Surrogate-model predictions

Mg on Hf's site next to Mo on Hf's site in baddeleyite-type HfO2 was studied in ML-HSE06, where its energy released by the reaction Mg_Hf(-2) + Mo_Hf(+2) → Mg_Hf–Mo_Hf(0) equals 1.17 eV.